ML-r2SCAN, quasi-harmonic to first order gives O6SrZnZr2 [Pmc21] a mean linear thermal expansion coefficient at 300 K from r2SCAN of 8 ppm/°C.
ML-r2SCAN, quasi-harmonic to first order gives Ni12Sc [I4/mmm] a mean linear thermal expansion coefficient at 300 K from r2SCAN of 11 ppm/°C.
ML-r2SCAN+rVV10, quasi-harmonic to first order predicts that Co3O4P6Se5Y9 [C2/m] has a mean linear thermal expansion coefficient at 300 K from r2SCAN of 10 ppm/°C.
ML-r2SCAN+rVV10 gives AlGeSe [R-3m] a mean linear CTE at 300 K of 7 ppm/°C.
ML-r2SCAN+rVV10 predicts that Bi2GeSe4 [R3m] has a mean linear CTE at 300 K of 14 ppm/°C.
ML-r2SCAN, quasi-harmonic to first order gives AmCs4O5 [P42/m] a mean linear thermal expansion coefficient at 300 K from r2SCAN of 23 ppm/°C.
ML-DFT (r2SCAN) gives B2CNbPm2 [P-43m] a mean linear CTE at 300 K of 6 ppm/°C.
ML-r2SCAN, quasi-harmonic to first order predicts that GaO6ScTe [P-31c] has a mean linear thermal expansion coefficient at 300 K from r2SCAN of 6 ppm/°C.
ML-DFT (r2SCAN) gives Sc2Sn2O7 [P-43m] a mean linear CTE at 300 K of 10 ppm/°C.
ML-r2SCAN, quasi-harmonic to first order gives Co5NbNi5Y2 [C2/m] a mean linear thermal expansion coefficient at 300 K from r2SCAN of 11 ppm/°C.
ML-r2SCAN, quasi-harmonic to first order predicts that PtVMgSn [F-43m] has a mean linear thermal expansion coefficient at 300 K from r2SCAN of 14 ppm/°C.
ML-DFT (r2SCAN) gives AgPdSrZn [Pm] a mean linear CTE at 300 K of 18 ppm/°C.